Surrogate-model predictions

When Fm-3m Cu(111) on P-3m1 La2O2Se(01-11) is calculated with ML-estimated r2SCAN+rVV10 (remark: this method failed a lab check: work of separation), the interfacial work of separation is 1 J/m2.

When P4/mmm PdHg(101)/Im-3m Mo(110) is calculated with ML-estimated r2SCAN+rVV10, the interfacial work of separation is 3.43 J/m2.

We ran ML-estimated r2SCAN+rVV10 on Pm-3m HoRh(110)/P63/mmc Zn(0001) and found that its interfacial work of separation is 2.22 J/m2.

We ran ML-estimated r2SCAN+rVV10 on Cmcm MgTi2O5(110) on P2/c YTaO4(001) and found that its interfacial work of separation is 1.34 J/m2.